Properties predicted by machine learning for real and hypothetical materials (not first-principles results):

[ML-r²SCAN+U shifted to the HSE06 gap] wolframite-type NaScW2O8: ideal solar cell efficiency for a 0.5 μm thick absorber with direct absorption only = 0.0 %